Machine-learning estimates, not calculations

We ran ML-predicted HSE06 on Mo incorporated on the Hf sublattice next to Ta incorporated on the Hf sublattice (Mo_Hf–Ta_Hf) in m-HfO₂ and found that its pairing energy (positive means attraction) for (Mo_Hf–Ta_Hf)⁻ from Mo_Hf⁻ + Ta_Hf⁰ is 0.14 eV.

When Sc incorporated on the In sublattice next to vanadium in an interstitial position in bixbyite In₂O₃ (Ia3̄) is calculated with ML-HSE06 (remark: shallow levels aren't counted), the (+/2+) defect level above the top of the valence band is 2.37 eV.

When Mg incorporated on the Sc sublattice next to Sn incorporated on the Sc sublattice (Mg_Sc–Sn_Sc) in cubic Sc₂O₃ (Ia3̄) is calculated with ML-HSE06 (remark: shallow levels aren't counted), the (2-/0) defect level above the top of the valence band is 4.55 eV.

When Fe incorporated on the Y sublattice next to Ta incorporated on the Y sublattice (Fe_Y–Ta_Y) in cubic Y₂O₃ is calculated with ML-estimated HSE06, the pairing energy (positive means attraction) for (Fe_Y–Ta_Y)⁰ from Fe_Y⁻ + Ta_Y⁺ is 0.75 eV.

We ran ML-predicted r²SCAN on migration of the I interstitial in GeO₂ (P4₂/mnm) (rutile, singly negative) and found that its migration barrier is 1.02 eV.

We ran ML-estimated HSE06 on Cl on As's site next to F on As's site in cubic BAs (F-43m) and found that its pairing energy (positive means attraction) for (Cl_As–F_As)⁻ from Cl_As⁰ + F_As⁻ is 1.57 eV.

When C incorporated on the La sublattice next to Ga incorporated on the Al sublattice (C_La–Ga_Al) in rhombohedral perovskite LaAlO₃ is calculated with estimated HSE06 (remark: shallow levels aren't counted), the (3-/-) defect level above the top of the valence band is 4.15 eV.

We ran ML-HSE06 on substitutional Se next to H in an interstitial position (Se_Si–Hᵢ) in c-Si and found that its pairing energy (positive means attraction) for neutral defects is 1.68 eV.

We ran surrogate HSE06 on Ca incorporated on the Al sublattice next to Cl in an interstitial position (Ca_Al–Clᵢ) in wurtzite AlN (P6₃mc) and found that its pairing energy (positive means attraction) for p-type limit, EF = Ev is 0.38 eV.

When vanadium incorporated on the Si sublattice next to vanadium incorporated on the Si sublattice in 4H-SiC is calculated with surrogate HSE06, the pairing energy (positive means attraction) for (vanadium_Si–vanadium_Si)²⁺ from vanadium_Si⁺ + vanadium_Si⁺ is -0.3 eV.

When B incorporated on the Hf sublattice next to Sc incorporated on the Hf sublattice (B_Hf–Sc_Hf) in ordered Hf₀.₅Zr₀.₅O₂ (Pc) (ordered alloy phase) is calculated with surrogate HSE06, the pairing energy (positive means attraction) for (B_Hf–Sc_Hf)⁺ from B_Hf⁺ + Sc_Hf⁰ is 1.1 eV.

We ran ML-predicted HSE06 on migration of the Cr interstitial in GaN (gallium nitride) (P6₃mc) (wurtzite, doubly positive) and found that its migration barrier is 1.43 eV.

We ran estimated HSE06 on Ta on Ga's site next to Y on Ga's site in zinc-blende GaSb (F-43m) and found that its pairing energy (positive means attraction) for p-type limit, EF = Ev is 0.05 eV.

When migration of the Br interstitial in CaF₂ (calcium fluoride) (Fm3̄m) (fluorite-type, singly negative) is calculated with estimated r²SCAN, the migration barrier is 0.87 eV.

When Nb incorporated on the Zn sublattice next to P incorporated on the Zn sublattice (Nb_Zn–P_Zn) in zinc-blende ZnTe is calculated with ML-predicted HSE06 (remark: shallow levels aren't counted), the (0/2+) defect level above the top of the valence band is 0.87 eV.

We ran estimated HSE06 on In on P's site next to Zr on In's site in zinc-blende InP (F-43m) (remark: shallow levels aren't counted) and found that its acceptor ionization energy (-/0) is 0.87 eV.